Surrogate-model predictions for possibly hypothetical materials

compound  space group  case  theory  remark  result
orthorhombic CaPd2Al5  Immm  (105) face  an ML model of the study of adsorption in HSE06 (starting from r2SCAN's structures)  -  Ead of H using HSE06 -0.46 eV
orthorhombic FrRbLi2Te2  Pnma  -  ML-r²SCAN  -  effective mass of holes 1.16 mₑ
Ti-terminated Ti3AlC2(0001) covered by Al3Sc(111)  -  -  ML-r2SCAN+rVV10  this method failed a lab check  interfacial work of separation 3.61 J/m2
tetragonal Ga2TeGe  P-4m2  (100) face  ML-r2SCAN+rVV10  -  surface formation energy 0.73 J/m2
triclinic C14H17N3O5  P-1  -  ML-HSE06+D3  -  estimated energy gap 3.34 eV
tetragonal RaMn2As2  I4/mmm  -  ML-r2SCAN+rVV10  -  effective mass of holes 0.89 mₑ
trigonal BeZn12Cu3Se4O12  P3m1  -  ML-r2SCANh  without LO-TO splitting  maximum zone-center phonon frequency (no LO-TO splitting) 733 cm-1
monolayer GeS on Pt(110)  -  -  ML-r2SCAN+rVV10  -  work of separation without relaxation 3.66 J/m2